Machine-learning estimates, not calculations

With estimated r²SCAN+rVV10, we obtain for NbAu2(11-20) grown on Rh(111) a work of separation per unit area of 4.44 J/m2.
Calculations on cubic La(111) grown on SiC(111)B [F-43m] with estimated r²SCAN+rVV10 (remark: this method failed a lab check: work of separation) yield a work of separation per unit area of 3.71 J/m2.
Calculations on MgIn2S4(100) grown on YN(100) with estimated r²SCAN+rVV10 yield a work of separation per unit area of 0.64 J/m2.
With estimated r²SCAN+rVV10, we obtain for Ti(0001) on SrMoO3(110) (cubic perovskite type) (remark: this method has passed no lab check, and failed one on pairs that react) an interface separation energy of 3.67 J/m2.
With estimated r²SCAN+rVV10, we obtain for MoP(10-11) grown on AgGaSe2(103) (remark: this method failed a lab check: work of separation) a work of separation per unit area of 1.64 J/m2.
With estimated r²SCAN+rVV10, we obtain for Nb3B4(001) grown on KHgF3(100) (remark: this method failed a lab check: work of separation) a work of separation per unit area of 4.25 J/m2.
With estimated r²SCAN+rVV10, we obtain for PdGe(111) grown on ZrC(100) a work of separation per unit area of 2.04 J/m2.
Calculations on Im-3m Ta(100) on P4/mmm SrNb4O6(001) with estimated r²SCAN+rVV10 yield a work of separation per unit area of 2.22 J/m2.
With estimated r²SCAN+rVV10, we obtain for HfSi(001) grown on tetragonal GeO2(100) (remark: this method failed a lab check: work of separation) a work of separation per unit area of 1.5 J/m2.
With estimated r²SCAN+rVV10, we obtain for I41md NbAs(101) on I4/mmm La2BiO2(103) a work of separation per unit area of 1.36 J/m2.
Calculations on Li3P(0001) grown on La2O2S(0001) with estimated r²SCAN+rVV10 yield a work of separation per unit area of 1.36 J/m2.
Calculations on TbZn(111) grown on SrMg2As2(10-11) with estimated r²SCAN+rVV10 (remark: this method failed a lab check: work of separation) yield a work of separation per unit area of 1.41 J/m2.
With estimated r²SCAN+rVV10, we obtain for Pbam Y4C5(100) on Pnma PdGe(011) a work of separation per unit area of 2.1 J/m2.
Calculations on Nb5Te4(100) grown on PbF2(110) with estimated r²SCAN+rVV10 (remark: this method failed a lab check: work of separation) yield a work of separation per unit area of 0.2 J/m2.
Calculations on RbAlF4(100) grown on Ba3Nb2O8(0001) with estimated r²SCAN+rVV10 yield a work of separation per unit area of 0.51 J/m2.
With estimated r²SCAN+rVV10, we obtain for Co(0001) on Si3N4(0001) (α-silicon nitride structure) (remark: this method failed its lab check) an interface separation energy of 2.67 J/m2.